Output of a DFT surrogate.

At the ML-DFT-HSE06 level, ThNbN3 (Cmcm) shows an estimated lowest direct energy gap with spin–orbit effects of 2.17 eV.

According to ML-DFT-r2SCAN, yttrium fluorosulfide (P4_2/mmc) has an estimated lowest direct energy gap with spin–orbit effects of 1.80 eV.

According to ML-DFT-HSE06, Ba2BiPaS6 (P2_1/c) has an estimated lowest direct energy gap with spin–orbit effects of 2.24 eV.

According to ML-DFT-HSE06, Rb3AlBi2 (Ibam) has an estimated lowest direct energy gap with spin–orbit effects of 0.28 eV.

According to ML-DFT-HSE06, Rb2BaPa2Se7 (I4/mmm) has an estimated lowest direct energy gap with spin–orbit effects of 1.61 eV.

At the ML-GW (G0W0@HSE06) level, Sr4Sb2Se (Pbam) shows an estimated lowest direct energy gap with spin–orbit effects of 1.45 eV.

According to ML-DFT-HSE06, Sn12H12HgI2O2 (P-1) has an estimated lowest direct energy gap with spin–orbit effects of 1.58 eV.

According to ML-r2SCAN+rVV10, Cs3RbCa2Th2Te8 (I4/m) has an estimated lowest direct energy gap with spin–orbit effects of 1.62 eV.

According to ML-DFT-HSE06, Cs2PbI2F2 (I4/mmm) has an estimated lowest direct energy gap with spin–orbit effects of 2.95 eV.

At the ML-r2SCAN+rVV10 level, K2Hf(OH)6 (P-3) shows an estimated lowest direct energy gap with spin–orbit effects of 5.53 eV.

According to ML-DFT-HSE06, Ba3Cr4O9 (R3) has an estimated lowest direct energy gap with spin–orbit effects of 3.60 eV.

At the ML-DFT-HSE06 level, NaKSn2Br6 (R3) shows an estimated lowest direct energy gap with spin–orbit effects of 2.60 eV.